ML estimates for materials that may not exist (not first-principles results)

With ML-r2SCAN with HSE06's shift, we obtain for amorphous Ga82As18 (at.%) (remark: a learned potential made the glass; this method failed a lab check) an estimated E_g (Tauc) of 0.93 eV.

With ML-r2SCAN with HSE06's shift, we obtain for amorphous SiO2–HfO2 (88 mol% SiO2, 12 mol% HfO2) (remark: a learned potential made the glass; this method failed a lab check) an estimated E_g (Tauc) of 6.64 eV.

Calculations on amorphous In29Te29S42 (at.%) with ML-r2SCAN with HSE06's shift (remark: a learned potential made the glass; this method failed a lab check) yield an estimated E_g (Tauc) of 1.01 eV.

With ML-r2SCAN with HSE06's shift, we obtain for amorphous As58P7Te35 (at.%) (remark: a learned potential made the glass; this method failed a lab check) an estimated E_g (Tauc) of 0.63 eV.

Calculations on amorphous (SiO2)0.802(Nb2O5)0.114(Y2O3)0.084 with ML-r2SCAN with HSE06's shift (remark: a learned potential made the glass; this method failed a lab check) yield an estimated E_g (Tauc) of 4.81 eV.

With ML-r2SCAN with HSE06's shift, we obtain for amorphous Si80Ni20 oxynitride with 15% N (remark: a learned potential made the glass; this method failed a lab check) an estimated E_g (Tauc) of 4.86 eV.

With ML-r2SCAN with HSE06's shift, we obtain for amorphous (SiO2)0.773(Ta2O5)0.227 (remark: a learned potential made the glass; this method failed a lab check) an estimated E_g (Tauc) of 5.25 eV.

Calculations on amorphous Zn22Al17Se61 with ML-r2SCAN with HSE06's shift (remark: a learned potential made the glass; this method failed a lab check) yield an estimated E_g (Tauc) of 2.25 eV.